Surrogate-model predictions

Compound	Space group	Case	Theory	Remark	Result
wurtzite ZnO	-	La_Zn-Li_i pair	ML-HSE06	-	pair binding energy for a Fermi level at the conduction band's bottom -0.37 eV
theta-Al2O3	-	complex of Cu at an Al site and a Si atom occupying an Al site	ML-HSE06	-	binding energy (Fermi level at mid-gap) 0.75 eV
HfO2	Pca21, orthorhombic	vanadium in an interstitial position neighboring a tungsten atom occupying a hafnium lattice site	ML-HSE06	-	Eb (W_{Hf}^{0} + vanadium_{i}^{0} → (W_{Hf}-vanadium_{i})^{0}, energy cost of separating the pair) 0.85 eV
wurtzite GaN	-	C replacing a N atom next to an extra, interstitial Cu atom	ML-HSE06	shallow levels aren't counted	thermodynamic charge transition level (+1/0) from the valence band 1.04 eV
diamond cubic Si	-	In occupying one Si site adjacent to Ni substituting for Si	surrogate HSE06	shallow levels aren't counted	depth of the 0/-1 level below the CBM 0.45 eV
HfZrO4	Pc	F_O-I_O pair, an ordered alloy	ML-HSE06	-	defect-pair binding energy for F_O(-1) + I_O(-1) → F_O–I_O(-2) 0.94 eV
cubic In2O3	-	Mg at a site normally held by In in the first coordination shell of a single O atom replacing In	ML-HSE06	-	neutral binding energy 2.18 eV
4H-SiC	-	Cl_C substitutional defect and an extra N atom between lattice sites side by side	ML-HSE06	shallow levels aren't counted	transition level above valence band (-1/-2) 3.13 eV
2H-WSe2	P63/mmc	Ge on W's site next to Na on W's site	estimated HSE06	shallow levels aren't counted	distance of the 0/-1 level below the conduction band 1.12 eV
zinc-blende GaP	-	nearest-neighbor pair of antimony in place of one gallium atom and a Sb_Ga substitution	estimated HSE06	-	neutral complex dissociation energy 0.31 eV
monoclinic ZrO2	-	Ga on O's site next to interstitial Fe	ML-HSE06	-	reaction energy gain for Ga_O(+3) + Fe_i(+1) → Ga_O–Fe_i(+4) 0 eV
hafnon, HfSiO4	-	N at a site normally held by O next to one Na atom in an interstitial position	ML-estimated HSE06	-	binding energy of the complex formed via N_O(+4) + Na_i(+1) → N_O–Na_i(+5) -0.94 eV
cubic Sc2O3	-	Ta occupying one Sc site with a single Cu interstitial as its nearest neighbour	ML-HSE06	-	complex binding energy, Ta_Sc(+2) + Cu_i(+1) → Ta_Sc–Cu_i(+3) -0.17 eV
bulk hexagonal BN	-	Cu on B's site next to Mg on B's site	estimated HSE06	-	binding energy for all-neutral constituents 1.71 eV
diamond	-	N at a site normally held by C immediately neighbouring Bi substituting for C	surrogate HSE06	-	energy gain upon Bi_C(-1) + N_C(-1) → Bi_C–N_C(-2) 2.22 eV
α-quartz SiO2	-	As on the O sublattice and one Al atom in place of a host Si atom side by side	ML-estimated HSE06	-	association energy for Al_Si(0) + As_O(+2) → Al_Si–As_O(+2) 4 eV